{"formula": "AlAuCuZr", "sg": "C2, No. 5", "xc": "ML-r2SCAN meta-GGA", "predicted band gap [eV]": 0.00}
{"formula": "RaCu(WO3)2", "sg": "C2/c", "xc": "ML-r2SCAN+U", "predicted band gap [eV]": 0.81}